# Approximate values from a learned model for possibly hypothetical materials (not first-principles results)

Task: estimate the ML-r²SCAN result for a Hf/O-terminated diamond(111) Schottky contact.
Answer: areal energy density of the interface -6.88 J/m^2

Q: What does ML-r²SCAN give for Ca2In on BeTe(110)?
A: The areal energy density of the interface is -1.46 J/m^2.

Task: estimate the ML-r²SCAN result for CaAg on ZnO(0001).
Answer: areal energy density of the interface -2.39 J/m^2

Task: estimate the ML-r²SCAN result for a Co/Ga2AsSb(001) Schottky contact.
Answer: areal energy density of the interface 1.72 J/m^2